Predictions of a model fitted to DFT for known or invented materials (not calculations).

| Compound | Symmetry | Functional | Result |
|---|---|---|---|
| MoFeH<sub>2</sub> | Pnma | ML-r2SCAN | c<sub>V</sub>(298 K) 0.37 J g⁻¹ K⁻¹ |
| Ca<sub>2</sub>Rh<sub>4</sub>SiSb<sub>3</sub> | Fmm2 | ML-r2SCAN+rVV10 | abs. cross section per particle volume (small sphere in water, 700–1350 nm) 6.7 μm²/μm³ |